| Crystal | Symmetry | Case | Functional | Remark | Ionisation energy [eV] |
|---|---|---|---|---|---|
| (3 0 2̄)-oriented Bi₂TeSe₂ surface | P2₁/c | - | ML-r2SCAN+rVV10 | - | 5.25 |
| LaNdAl2O6 | R32 | (10-14) surface | ML-r2SCAN | 4f levels left out | 6.52 |
| strontium gallium oxide Sr₂Ga₂O₅ | P2₁/c | (0 0 1) face | ML-r2SCAN | - | 5.01 |
| silver gallium vanadium oxide AgGaV₂O₇ | P1̄ | (1 1 1) face | ML-r2SCAN+U+rVV10 | - | 7.08 |
| (0 1 0)-oriented BrOF₈P surface | Pna2₁ | - | ML-r2SCAN | - | 9.69 |
| (1 0 2)-oriented C₉H₁₀Br₂O surface | P1̄ | - | ML-r2SCAN+rVV10 | - | 5.69 |
| barium indium oxide BaIn₂O₄ | Pna2₁ | (1 0 0) face | ML-r2SCAN | - | 4.92 |
| (1 0 0)-oriented BeAg₂SiS₂Se₂ surface | C2 | - | ML-r2SCAN | - | 5.30 |
| InZr3N5 | P63/mmc | (10-14) surface | ML-r2SCAN | - | 4.38 |
| Sr4TeSe3 | I-42m | (102) surface | ML-r2SCAN+rVV10 | - | 4.68 |
| (3 0 1)-oriented MgYLiB₂N₄ surface | P2/m | - | ML-r2SCAN | - | 4.22 |
| lithium gadolinium sulfide Li₃GdS₃ | P3̄1m | (0001) face | ML-r2SCAN+rVV10 | - | 4.89 |
| (0001)-oriented ordered Ba₁.₅Ca₀.₅GeO₄ surface | P3̄m1 | - | ML-r2SCAN | - | 4.60 |
| (1 1 0)-oriented ZnSi₃As₂ surface | Cmc2₁ | - | ML-r2SCAN | - | 5.10 |
| magnesium tantalum oxide Mg₄Ta₂O₉ | C2/c | (1 0 0) face | ML-r2SCAN | - | 5.84 |
| CsDyMgSe3 | Cmcm | (171) surface | ML-r2SCAN | 4f levels left out | 4.93 |